1. CaAgW2O8 (P-1), (102)-oriented surface: ML-r2SCAN ionization potential (IP) 6.99 eV
2. C22H32N4O4 (P-1), (011)-oriented surface: ML-r²SCAN+U ionization potential (IP) 5.45 eV
3. Sn7VO16 (Immm), (130) surface: ML-r2SCAN ionization potential (IP) 6.09 eV
4. Tl3SbS4 (I-43m), (110) surface: ML-r²SCAN+rVV10 ionization potential (IP) 5.23 eV
5. Zn3Se2S (Cmc2_1), (310)-oriented surface: ML-r²SCAN+rVV10 ionization potential (IP) 6.15 eV
6. C2H7N7 (Pnma), (001)-oriented surface: ML-r2SCAN ionization potential (IP) 6.13 eV
7. ZnIn2SiN4 (Pmn2_1), (110)-oriented surface: ML-r²SCAN+rVV10 ionization potential (IP) 5.27 eV
8. HgBe4S5 (R3m), (11-20) surface: ML-r²SCAN+rVV10 ionization potential (IP) 5.94 eV
9. GaGe2AsO8 (Immm), (010)-oriented surface: ML-r2SCAN ionization potential (IP) 8.12 eV
10. ZnGa2Se2S2 (Imma), (101)-oriented surface: ML-r2SCAN ionization potential (IP) 5.93 eV
11. LaIn7Se20 (Cm), (20-3)-oriented surface: ML-r²SCAN+rVV10 ionization potential (IP) 5.49 eV
12. Na8ZnFe2Sn2O10 (Pmn2_1), (010)-oriented surface: ML-r2SCAN ionization potential (IP) 3.13 eV
13. Zn3RhAlO6 (R3m), (10-14)-oriented surface: ML-r2SCAN ionization potential (IP) 4.94 eV
14. FeZrBr6 (P-31c), (0001)-oriented surface: ML-r²SCAN+rVV10 ionization potential (IP) 5.90 eV
15. BaRaTlRuO6 (Fm-3m), (311)-oriented surface: ML-r2SCAN ionization potential (IP) 4.58 eV
16. MnGaS2 (I-42d), (110)-oriented surface: ML-r2SCAN ionization potential (IP) 5.74 eV